| crystal | space group | method | estimated band gap Eg [eV] |
|---|---|---|---|
| NaCrAs2O7 | P2_1/c, no. 14 | ML-hybrid DFT (HSE06) | 4.61 |
| KHfIO6 | P312, no. 149 | an ML model of an optimally tuned hybrid with spin-orbit coupling | 5.54 |
| Mn8Zn5B2Rh7O38 | Cmmm, no. 65 | ML-hybrid DFT (HSE06) | 0.00 |
| TlCuTeS3 | P2_13, no. 198 | ML-hybrid DFT (HSE06) | 2.27 |
| K2LiAlF6 | Fm-3m, no. 225 | ML-hybrid DFT (HSE06) | 10.14 |
| AlVO4 | Cmcm, no. 63 | ML-DD-r²SCANH with spin-orbit coupling | 6.06 |
| Ga2S3 | I4_1/amd, no. 141 | ML-DD-RSH-CAM | 2.42 |
| Sn2PbBr3Cl2 | Cmcm | ML-hybrid DFT (HSE06) | 2.15 |
| In2Ag10P3AuS13 | P-1, no. 2 | ML-hybrid DFT (HSE06) | 1.92 |
| YRhAuSn | F-43m | ML-hybrid DFT (HSE06) | 0.00 |
| HfZrSc2C2N2 | P4/mmm, no. 123 | ML-hybrid DFT (HSE06) | 0.00 |
| SrMg4Sc3Cd7O24 | Cmmm, no. 65 | ML-hybrid DFT (HSE06) | 0.00 |
| Na3InBr6 | P-31c, no. 163 | ML-hybrid DFT (HSE06) | 3.99 |
| Ba3YH3Cl2O4 | P-1 | ML-hybrid DFT (HSE06) | 5.49 |
| Ba8MoPd8W7O48 | P312, no. 149 | ML-hybrid DFT (HSE06) | 3.04 |
| Zn3GaN3 | P6_3/m, no. 176 | ML-DD-r²SCANH with spin-orbit coupling | 1.48 |
| Ni4Ge3Si | P2_1/m, no. 11 | ML-hybrid DFT (HSE06) | 0.00 |
| BaAu2(SO4)4 | P4/mcc, no. 124 | ML-hybrid DFT (HSE06) | 3.69 |
| K3Na2TlBr6 | C2/m, no. 12 | ML-hybrid DFT (HSE06) | 4.45 |
| BaCa2Ag7F16 | Pmn2_1, no. 31 | ML-hybrid DFT (HSE06) | 0.20 |
| Ag2HgGeTe3S | Cm | ML-HSE06+D3 | 0.65 |
| Cu2P4O9 | Cc | ML-hybrid DFT (HSE06) | 4.05 |
| Ta2Ti2Al2TlSbPt4 | I-42d, no. 122 | ML-hybrid DFT (HSE06) | 1.15 |
| RbCuTe3 | R3m, no. 160 | ML-HSE06+D3 | 0.41 |